Ti3Pt5/CdSe(0001) Schottky junction by ML-r²SCAN with HSE06 band edges (remark: this method failed a lab check) → electron barrier -0.3 eV
MoAl5/SiGe(100) Schottky junction by ML-r²SCAN with HSE06 band edges (remark: this method failed a lab check) → electron barrier 0.6 eV